Output of a DFT surrogate for possibly hypothetical materials:

RbSrYWO6 [P4/nmm] / ML-DFT-r2SCAN / isotope-pure κ_ph at T = 300 K, averaged over directions (BTE, r2SCAN): 3.5 W m⁻¹ K⁻¹
LiGeO2F [P21/m], 300 K / ML-DFT-r2SCAN / isotope-pure lattice thermal conductivity (LTC): 9.6 W m⁻¹ K⁻¹
calcium tungstate (CaWO4) [C2/c], 300 K / ML-r2SCAN+rVV10 / isotope-pure lattice thermal conductivity (LTC): 3.8 W m⁻¹ K⁻¹
RhScBa3F12 [P4/mbm], 300 K / ML-DFT-r2SCAN / isotope-pure lattice thermal conductivity (LTC): 1.28 W m⁻¹ K⁻¹
Mo3Te2Se4 [R-3c], 300 K / ML-r2SCAN+rVV10 / isotope-pure lattice thermal conductivity (LTC): 25.5 W m⁻¹ K⁻¹
GeO [Pca21], at 300 K / ML-r2SCAN+rVV10 / isotope-pure lattice thermal conductivity (LTC): 12.2 W m⁻¹ K⁻¹
Cu3Sc2Gd3Tb2S10 [P-1], 300 K / ML-DFT-r2SCAN / isotope-pure lattice thermal conductivity (LTC): 2.59 W m⁻¹ K⁻¹
NaGeBO4 [R3], at 300 K / ML-DFT-r2SCAN / isotope-pure lattice thermal conductivity (LTC): 4.2 W m⁻¹ K⁻¹
Nb7LaO19 [P1], temperature: 300 / ML-DFT-r2SCAN / isotope-pure κ_ph at T = 300 K, averaged over directions (BTE, r2SCAN): 2.44 W m⁻¹ K⁻¹
RePr2LiO6 [P21/c], 300 K / ML-DFT-r2SCAN / isotope-pure lattice thermal conductivity (LTC): 2.88 W m⁻¹ K⁻¹
Cd10Te4SeS4O [P1] / ML-DFT-r2SCAN / isotope-pure κ_ph at T = 300 K, averaged over directions (BTE, r2SCAN): 2.38 W m⁻¹ K⁻¹
In2TiS5 [P6222], temperature: 300 / ML-DFT-r2SCAN / isotope-pure κ_ph at T = 300 K, averaged over directions (BTE, r2SCAN): 1.59 W m⁻¹ K⁻¹
TaSnErO6 [P312], temperature: 300 / ML-DFT-r2SCAN / isotope-pure κ_ph at T = 300 K, averaged over directions (BTE, r2SCAN): 9.4 W m⁻¹ K⁻¹
TaHgO3 [I4122] / ML-DFT-r2SCAN / isotope-pure κ_ph at T = 300 K, averaged over directions (BTE, r2SCAN): 2.22 W m⁻¹ K⁻¹
HfBa2OS3 [Immm] / ML-DFT-r2SCAN / isotope-pure κ_ph at T = 300 K, averaged over directions (BTE, r2SCAN): 3.06 W m⁻¹ K⁻¹
Lu3InO6 [Cmc21], at 300 K / ML-DFT-r2SCAN / isotope-pure lattice thermal conductivity (LTC): 3.5 W m⁻¹ K⁻¹
InMg2CaBrO4 [P2/m] / ML-r2SCAN+rVV10 / isotope-pure κ_ph at T = 300 K, averaged over directions (BTE, r2SCAN): 9.1 W m⁻¹ K⁻¹
NpZnRbS3 [Cmcm] / ML-r2SCAN+rVV10 / isotope-pure κ_ph at T = 300 K, averaged over directions (BTE, r2SCAN): 2.08 W m⁻¹ K⁻¹
In4Sb2O9 [Pbam] / ML-DFT-r2SCAN / isotope-pure κ_ph at T = 300 K, averaged over directions (BTE, r2SCAN): 3.8 W m⁻¹ K⁻¹
AgGeSiP3 [Cc], 300 K / ML-r2SCAN+rVV10 / isotope-pure lattice thermal conductivity (LTC): 7.4 W m⁻¹ K⁻¹
SrGa4O7 [Immm] / ML-DFT-r2SCAN / isotope-pure κ_ph at T = 300 K, averaged over directions (BTE, r2SCAN): 3.4 W m⁻¹ K⁻¹
Sc2STe2 [C2/m] / ML-DFT-r2SCAN / isotope-pure κ_ph at T = 300 K, averaged over directions (BTE, r2SCAN): 3.4 W m⁻¹ K⁻¹
HgMgGe2P4 [I-4] / ML-DFT-r2SCAN / isotope-pure κ_ph at T = 300 K, averaged over directions (BTE, r2SCAN): 5.9 W m⁻¹ K⁻¹
BaPtS3 [P63/mmc] / ML-r2SCAN+rVV10 / isotope-pure κ_ph at T = 300 K, averaged over directions (BTE, r2SCAN): 6.0 W m⁻¹ K⁻¹